Crystal	Space group	Theory	Valence-band spin-splitting strength αv [eV Å]
Cs4BeP2	R-3m	ML-r²SCAN + SOC	0.000
Mg3Bi2Sb2MoS10O4	P21/c, No. 14	ML-r²SCAN + SOC	0.000
CsGaGeSe3	P21	ML-r²SCAN + SOC	0.209
Zn(InF4)2	C2/c, No. 15	ML-r²SCAN + SOC	0.000